{"compound": "HfPt3 deposited on AlN(10-10)", "method": "ML-DFT (r2SCAN)", "energy per unit interface area [J m⁻²]": 2.2}
{"compound": "GeSeS", "space_group": "P2_1/c, #14", "system": "Zn_{Ge}, at the allowed chemical potentials that minimize its formation energy", "method": "ML-r2SCAN+rVV10 with HSE06 band edges", "remark": "further charges may be stable", "formation energy with the Fermi level at midgap [eV]": 1.6}
{"compound": "Pd4NiSb", "space_group": "P2_1/m, #11", "system": "(0 1 3)-oriented surface", "method": "ML-RPBE", "E_ad of H using RPBE [eV]": -0.4}
{"compound": "Ir2Ca3Au7", "space_group": "Cm, #8", "method": "ML-DFT (r2SCAN)", "E_f [eV atom⁻¹]": -0.5}